These calculated values have been blurred a little, so none is exact.

Result for an Al-for-Si substitution adjacent to a Mg-for-Si substitution in α-quartz silicon dioxide (P3221) (remark: the host may rearrange around Al_Si–Mg_Si(+2); the host may rearrange around Mg_Si(+1); a lower state of Mg_Si(+1) may be missing), approximate r²SCAN level, complex binding energy (Al(Si)^+ + Mg(Si)^+ -> (Al(Si)-Mg(Si))^2+, positive = bound): about 1.09 eV.
[approximate HSE06] The complex binding energy (neutral pair from neutral constituents, positive = bound) for a Sn-for-Hf substitution adjacent to a Hf monovacancy in monoclinic hafnia (remark: the host may rearrange around Sn_Hf–v_Hf(0); Sn_Hf–v_Hf can rearrange into a lower defect; the host may rearrange around v_Hf(0)) is -0.6 eV.
For β-Al1.5In0.25Ga0.25O3/β-Al1.25Ga0.75O3 on β-Ga2O3(010) (remark: this method failed a lab check: barrier for holes), the valence band offset E_v(first layer) − E_v(second layer) expected from approximate dielectric-dependent hybrid + spin-orbit coupling is about -0.14 eV.
For Si on Y's site next to interstitial O in cubic Y2O3 (Ia-3), approximate r²SCAN gives the metastable (+/2+) level relative to the valence band maximum as about 0.1 eV.
Within approximate HSE06, the segregation energy from bulk AlAs for Si in place of Al or Ga at the interface of AlAs on GaAs(001) (1.56×10¹⁴ per cm²) comes to 0.1 eV.
We consider interstitial Li diffusion in rutile germania (q = +1), for which the approximate HSE06 migration barrier height along [0 0 1] is about 0.17 eV.
At the approximate r²SCAN level, the (2-/-) level relative to the valence band maximum for a F-for-O substitution adjacent to a Zr-for-Sc substitution in cubic scandia (Ia-3) is 4.9 eV.
The short answer is that the approximate HSE06 metastable (0/+) level relative to the valence band maximum for an Al-for-Zn substitution adjacent to an Al-for-Zn substitution in zincblende zinc telluride is 1.43 eV.
Within approximate r²SCAN, the (2+/4+) level relative to the valence band maximum for a vacancy of O next to a vacancy of O in β-Ga2O3 (C2/m) (remark: v_O–v_O(+4) has rearranged away from the named sites) comes to 0.96 eV.
For a C-for-O substitution adjacent to a Ge-for-Si substitution in low quartz (silicon dioxide) (remark: C_O–Ge_Si(+2) has rearranged away from the named sites; C_O–Ge_Si can rearrange into a lower defect), the approximate r²SCAN complex binding energy (C(O)^2+ + Ge(Si)^0 -> (C(O)-Ge(Si))^2+, positive = bound) is 2.1 eV.
Within the approximate r2SCAN (Ansatz, unrelaxed) approximation, the segregation energy ΔE_seg vs. bulk for the B-for-Si substitution at plane 3, site 1 (4-fold coordinated by Si) in a-Ti0.50Si0.50-on-Si contact sample 25 takes the value about -0.7 eV.
